Estimated by a model fitted to DFT

| crystal | symmetry | case | method | remark | result |
|---|---|---|---|---|---|
| alpha-Al2O3 | - | Cu on the Al site neighboring the Na interstitial | estimated hybrid DFT (HSE06) | - | binding energy (positive if they attract) (Cu_Al(-1) + Na_i(+1) → Cu_Al–Na_i(0)) 0.93 eV |
| SiC | No. 216 | Mg diffusing interstitially, 3C, charge state +2 | ML-predicted hybrid DFT (HSE06) | - | migration barrier 2.46 eV |
| monoclinic HfO2 | P21/c | Ta on Hf's site next to interstitial C | ML-predicted hybrid DFT (HSE06) | shallow levels aren't counted | transition level above valence band (-2/-3) 5.41 eV |
| AlN | - | Ge on the Al site neighboring the C interstitial | ML-predicted hybrid DFT (HSE06) | - | binding energy (positive if they attract) (Ge_Al(+1) + C_i(-2) → Ge_Al–C_i(-1)) 1.67 eV |
| Ga2O3 | No. 12 | Si diffusing interstitially, β-phase, charge state 0 | estimated hybrid DFT (HSE06) | - | migration barrier 0.59 eV |
| Si | - | Be substitutional neighboring a N substitutional | ML-estimated hybrid DFT (HSE06) | - | binding energy (positive if they attract) (Fermi level at the conduction band's bottom) 0.81 eV |
| HfZrO4 | No. 7 | Mn on the Zr site neighboring a Hf vacancy, compositionally ordered alloy | ML-estimated hybrid DFT (HSE06) | - | binding energy (positive if they attract) (Mn_Zr(-1) + v_Hf(-2) → Mn_Zr–v_Hf(-3)) 0.62 eV |
| GaN | - | O interstitial neighboring the O interstitial | ML-hybrid DFT (HSE06) | shallow levels aren't counted | transition level above valence band (0/-2) 2.48 eV |